Estimates for ideal, clean interfaces

ML-r2SCAN+rVV10 predicts that Pnma Co2Si(001) covered by Cmcm HfGe2(010) has a work per unit area to separate the interface into two free surfaces of 3.94 J m-2.
ML-r2SCAN+rVV10 gives P4/mmm CuAu(101) covered by Fm-3m ZrN(100) a work per unit area to separate the interface into two free surfaces of 2.12 J m-2.
ML-r2SCAN+rVV10 gives Fd-3m LaPt2(100) on Pm-3m PbTiO3(100) (remark: this method failed a lab check: work of separation) a work per unit area to separate the interface into two free surfaces of 2.04 J m-2.
ML-r2SCAN+rVV10 predicts that Pm-3m TmIn3(110) on P42/mnm SnO2(100) (remark: this method failed a lab check: work of separation) has a work per unit area to separate the interface into two free surfaces of 2.27 J m-2.
ML-r2SCAN+rVV10 predicts that Cmcm TaB(111) covered by Im-3m Fe(110) has a work per unit area to separate the interface into two free surfaces of 4.39 J m-2.
ML-r2SCAN+rVV10 predicts that Pm-3m BaSnO3(100) covered by I4mm BaSrTi2O6(110) [perovskite (100)] has a work per unit area to separate the interface into two free surfaces of 2.88 J m-2.
ML-r2SCAN+rVV10 predicts that Ti(0001) bonded to NaF(110) (rock salt structure) (remark: this method failed a lab check: a work of adhesion's change between two substrates) has a reversible work per unit area to separate the interface into two free surfaces of 1.41 J m-2.
ML-r2SCAN+rVV10 gives Fm-3m Ir(111) covered by I4/mcm Mo5Ge3(101) a work per unit area to separate the interface into two free surfaces of 4.55 J m-2.